- Mo$_{3}$Y$_{2}$O$_{12}$ (Pbcn), zirconium-for-yttrium substitution: ML-DFT-HSE06 (remark: further charges may be stable) (+1/0) level relative to the valence band maximum 4.45 eV
- Na2MoF8 (Cmme): ML-DFT-r2SCAN electron effective mass m* 12.2 m_0
- La0.5Bi0.5InO3/BaHf0.75Sn0.25O3 on NdScO3(001): an ML model of a dielectric-dependent hybrid with spin–orbit coupling (remark: this method failed a lab check) hole barrier from the first layer into the second layer 1.24 eV
- TiYS (R-3m): ML-DFT-r2SCAN elastic shear modulus 48.8 GPa